Properties predicted by machine learning for known or invented materials.

Calculations on antisite Cl on the O sublattice (Cl_{O}) in AgBiOCl₂ (#63) (defect formation energy minimized over growth conditions) with ML-r²SCAN with HSE06 band edges (remark: further charges may be stable) yield a formation energy with Fermi level in mid gap of 2.04 eV.
Calculations on Cu on Cd's site in HgCd2SeS2 (Cmc21) (in the growth that favours it most) with ML-r²SCAN+rVV10 with HSE06 band edges (remark: further charges may be stable) yield a formation energy with Fermi level in mid gap of 0.51 eV.
With ML-r²SCAN+rVV10 with HSE06 band edges, we obtain for Li on Rb's site in RbLiTe (Pnma) (in the growth that favours it most) (remark: further charges may be stable) a formation energy with Fermi level in mid gap of 0.56 eV.
Calculations on antisite Mg on the K sublattice (Mg_{K}) in KMgAsO₄ (#173) (defect formation energy minimized over growth conditions) with ML-r²SCAN with HSE06 band edges (remark: further charges may be stable) yield a formation energy with Fermi level in mid gap of 1.39 eV.
With ML-r²SCAN with HSE06 band edges, we obtain for a F atom occupying an O lattice site (F_{O}) in Sr₂ZnGe₂O₇ (#113) (defect formation energy minimized over growth conditions) (remark: further charges may be stable) a formation energy with Fermi level in mid gap of 0.51 eV.
With ML-r²SCAN with HSE06 band edges, we obtain for a Ti atom occupying an Al lattice site (Ti_{Al}) in Ba₃Al₂F₁₂ (#58) (defect formation energy minimized over growth conditions) (remark: further charges may be stable) a formation energy with Fermi level in mid gap of 0.24 eV.
Calculations on a F atom occupying a Cl lattice site (F_{Cl}) in Rb₂PtCl₆ (#225) (defect formation energy minimized over growth conditions) with ML-r²SCAN+rVV10 with HSE06 band edges (remark: further charges may be stable) yield a formation energy with Fermi level in mid gap of 0.37 eV.
Calculations on interstitial Nb (Nbᵢ) in K₃Ge₂Nb₃O₁₃ (#189) (defect formation energy minimized over growth conditions) with ML-r²SCAN with HSE06 band edges (remark: further charges may be stable) yield a formation energy with Fermi level in mid gap of -1.25 eV.
With ML-r²SCAN with HSE06 band edges, we obtain for a Co atom occupying an Al lattice site (Co_{Al}) in Al₂SiO₅ (#2) (defect formation energy minimized over growth conditions) (remark: further charges may be stable) a formation energy with Fermi level in mid gap of 0.35 eV.
Calculations on a H interstitial defect (Hᵢ) in GeO (#19) with an ML model of the study of a defect (r²SCAN, against HSE06's band edges) (remark: further charges may be stable) yield a defect's formation energy in mid-gap, under the growth that favours it of 1.51 eV.
Calculations on a P atom occupying a Te lattice site (P_{Te}) in RhGeTe (#61) (defect formation energy minimized over growth conditions) with ML-r²SCAN with HSE06 band edges (remark: further charges may be stable) yield a formation energy with Fermi level in mid gap of 0.99 eV.
Calculations on an Al atom occupying a Cd lattice site (Al_{Cd}) in Li₆CdF₈ (#225) (defect formation energy minimized over growth conditions) with ML-r²SCAN with HSE06 band edges (remark: further charges may be stable) yield a formation energy with Fermi level in mid gap of -0.72 eV.
With ML-r²SCAN+rVV10 with HSE06 band edges, we obtain for a N atom occupying a S lattice site (N_{S}) in Cs₂S₂ (#189) (defect formation energy minimized over growth conditions) (remark: further charges may be stable) a formation energy with Fermi level in mid gap of 3.52 eV.
Calculations on a Zr interstitial defect (Zrᵢ) in TiSn₇Se₁₆ (#71) (defect formation energy minimized over growth conditions) with ML-r²SCAN with HSE06 band edges (remark: further charges may be stable) yield a formation energy with Fermi level in mid gap of -0.04 eV.
Calculations on interstitial Te (Teᵢ) in ordered MgTe₀.₂₅Se₀.₇₅ (#215) (defect formation energy minimized over growth conditions) with ML-r²SCAN with HSE06 band edges (remark: further charges may be stable) yield a formation energy with Fermi level in mid gap of 2.10 eV.
Calculations on Lu on Dy's site in Na3Dy2LuSe6 (C2/m) (in the growth that favours it most) with ML-r²SCAN+rVV10 with HSE06 band edges (remark: further charges may be stable) yield a formation energy with Fermi level in mid gap of -0.10 eV.
With an ML model of the study of a defect (r²SCAN, against HSE06's band edges), we obtain for an Ag atom occupying a Be lattice site in BeTe (F-43m) (remark: further charges may be stable) a defect's formation energy in mid-gap, under the growth that favours it of 0.18 eV.
With ML-r²SCAN+rVV10 with HSE06 band edges, we obtain for Se on Na's site in NaPuSeS (R3m) (in the growth that favours it most) (remark: further charges may be stable) a formation energy with Fermi level in mid gap of 1.60 eV.
Calculations on antisite Cu on the Sn sublattice (Cu_{Sn}) in Cu₂MgSnTe₄ (#121) (defect formation energy minimized over growth conditions) with ML-r²SCAN+rVV10 with HSE06 band edges (remark: further charges may be stable) yield a formation energy with Fermi level in mid gap of 1.21 eV.
With ML-r²SCAN+rVV10 with HSE06 band edges, we obtain for a Sn atom occupying an As lattice site (Sn_{As}) in Ba₃Si₂As₄ (#15) (defect formation energy minimized over growth conditions) (remark: further charges may be stable) a formation energy with Fermi level in mid gap of 1.45 eV.
With ML-r²SCAN with HSE06 band edges, we obtain for Ge on Si's site in SrGeSi3O9 (P-6c2) (in the growth that favours it most) (remark: further charges may be stable) a formation energy with Fermi level in mid gap of 0.44 eV.
With ML-r²SCAN with HSE06 band edges, we obtain for a Si atom occupying an As lattice site (Si_{As}) in BeSnAs₂ (#122) (defect formation energy minimized over growth conditions) (remark: further charges may be stable) a formation energy with Fermi level in mid gap of 1.11 eV.
Calculations on a missing Ba atom (v_{Ba}) in Ba₂HgBiSb (#36) (defect formation energy minimized over growth conditions) with ML-r²SCAN+rVV10 with HSE06 band edges (remark: further charges may be stable) yield a formation energy with Fermi level in mid gap of 1.67 eV.
With ML-r²SCAN with HSE06 band edges, we obtain for N on O's site in Cd2HfO4 (Pbam) (in the growth that favours it most) (remark: further charges may be stable) a formation energy with Fermi level in mid gap of 3.36 eV.